At the ML-r2SCAN with HSE06's shift level, amorphous Mg38Mo28Si19Zr15 oxide (remark: a learned potential made the glass; this method failed a lab check) shows an estimated Tauc gap of 4.24 eV. At the ML-r2SCAN with HSE06's shift level, Sn₀.₄₇Al₀.₃₅Zn₀.₁₈O₁.₆₄₅ glass (remark: a learned potential made the glass; this method failed a lab check) shows an estimated Tauc gap of 2.86 eV. At the ML-r2SCAN with HSE06's shift level, amorphous Ta78Nb22 oxynitride with 22% N (remark: a learned potential made the glass; this method failed a lab check) shows an estimated Tauc gap of 3.54 eV. According to ML-r2SCAN with HSE06's shift, Ag₈Se₇₁Ti₂₁ glass (remark: a learned potential made the glass; this method failed a lab check) has an estimated Tauc gap of 1.27 eV. According to ML-r2SCAN with HSE06's shift, Ta₀.₈₃Ge₀.₁₇O₂.₄₁₅ glass (remark: a learned potential made the glass; this method failed a lab check) has an estimated Tauc gap of 4.76 eV. According to ML-r2SCAN with HSE06's shift, amorphous Bi8Se71S21 (remark: a learned potential made the glass; this method failed a lab check) has an estimated Tauc gap of 1.44 eV. At the ML-r2SCAN with HSE06's shift level, SiAlOxNy glass (Si:Al = 70:30, O:N = 63:37) (remark: a learned potential made the glass; this method failed a lab check) shows an estimated Tauc gap of 5.43 eV. At the ML-r2SCAN with HSE06's shift level, Si₀.₄₅Al₀.₄₄Ca₀.₁₁O₁.₆₇ glass (remark: a learned potential made the glass; this method failed a lab check) shows an estimated Tauc gap of 6.41 eV. According to ML-r2SCAN with HSE06's shift, Te₀.₈₆Ta₀.₁₄O₂.₀₇ glass (remark: a learned potential made the glass; this method failed a lab check) has an estimated Tauc gap of 3.60 eV. At the ML-r2SCAN with HSE06's shift level, amorphous Hf52Al32Sr16 oxide (remark: a learned potential made the glass; this method failed a lab check) shows an estimated Tauc gap of 5.66 eV. According to ML-r2SCAN with HSE06's shift, Nb₀.₇₇Y₀.₁₄W₀.₀₉O₂.₄₀₅ glass (remark: a learned potential made the glass; this method failed a lab check) has an estimated Tauc gap of 4.17 eV. At the ML-r2SCAN with HSE06's shift level, amorphous Hf54Zr35Al11 oxide (remark: a learned potential made the glass; this method failed a lab check) shows an estimated Tauc gap of 5.29 eV.